Values estimated by a neural network for known or invented materials (not first-principles results)

1. Fr2Cs5K3P5H5 (P-3m1): ML-hybrid DFT (HSE06) predicted E_gap 1.66 eV
2. BiB31N32 (Imm2): ML-HSE06+D3 predicted E_gap 2.09 eV
3. Ni2WO6 (P3): ML-hybrid DFT (HSE06) predicted E_gap 2.04 eV
4. Cs2CdPH (P21/m): ML-hybrid DFT (HSE06) predicted E_gap 2.20 eV
5. K9AlAu6Br3Cl3 (Pnma): ML-hybrid DFT (HSE06) predicted E_gap 1.86 eV
6. BaCe2AgS5 (I4/mcm): ML-HSEsol predicted E_gap 0.17 eV
7. Mg4Sn2Te3I6 (P2): ML-hybrid DFT (HSE06) predicted E_gap 1.64 eV
8. Na3LaIr2Ti2O12 (C2): ML-hybrid DFT (HSE06) predicted E_gap 0.57 eV